We used a machine-learned model to estimate what the named method would give for every value below; these are not calculations or measurements. Some random noise has been added.

The ML-predicted r2SCAN number for the segregation energy (energy change on moving the dopant from inside the semiconductor to its most stable interface site) of B occupying one Si site at the boundary between Si(100) and a film of Sr (remark: an idealized interface) is -0.5 eV.
This section concerns an Y_{Ge}-S_{Si} pair in zinc-blende SiGe (ordered alloy), whose binding energy (positive if they attract) (between neutral defects) in ML-predicted HSE06 is 3.08 eV.
ML-predicted HSE06 puts the complex binding energy for neutral defects (isolated defects minus complex) for Bi on Si's site next to S on O's site in HfSiO4 (I41/amd) at 0.58 eV.
The ML-predicted HSE06 number for the binding energy for neutral defects (positive if bound) of Ge_Si-Pt_Si in Si-I is 0.09 eV.
The ML-predicted r2SCAN data give the interfacial work of separation for TiN(001) on fluorite-structured NiSi₂(110) with 1/2 ML of S where the two meet (remark: not checked against measurements) as 0.7 J/m².
The ML-predicted r2SCAN prediction for the minimum segregation energy (interface minus semiconductor interior, at the most favourable site) of Te occupying one Si site at the boundary between Si(111) and a film of Zr (remark: an idealized interface) is -1.9 eV.
For a system consisting of Cu replacing Mg complexed with an Al interstitial defect in MgO (magnesium oxide), the ML-predicted HSE06 E_bind (neutral pair from neutral constituents, positive = bound) is 7.1 eV.
Property: work of separation (relaxed separated slabs minus the joined interface, per unit area, with the impurity on its preferred side); system: the Be(0001)/fluorite-structured NiSi₂(110) junction incorporating 1.1e15 H atoms per square centimetre (remark: not checked against measurements); ML-predicted r2SCAN value: 0.2 J/m².
[ML-predicted HSE06] The binding energy (positive if they attract) (between neutral defects) for aluminum at a substitutional site next to a zirconium interstitial defect in silicon-I is 1.57 eV.
Modelling Co on Ge's site next to interstitial Ru in zinc-blende SiGe (F-43m, an ordered alloy) with ML-predicted HSE06, one finds that the E_bind for neutral pair from neutral constituents (isolated defects minus complex) is 1.8 eV.
If you need the complex binding energy for neutral pair from neutral constituents (positive means attraction) for In on Al's site next to interstitial Ag in theta-Al2O3 (C2/m), ML-predicted HSE06 gives about 1.0 eV.
The ML-predicted HSE06 value of the interstitial-to-cluster binding energy for one Co atom in an interstitial position held at the vacancy-centred Te2V cluster in germanium (remark: all defects neutral) is about 2.6 eV.
Density functional theory with ML-predicted r2SCAN puts the work of separation (relaxed, with the impurity staying on whichever surface gives the lower energy) for the interface between Pd(111) and rutile-structured RuO₂(100) containing 4.3 atoms/nm² of Cl (remark: not checked against measurements) at 0.5 J/m².
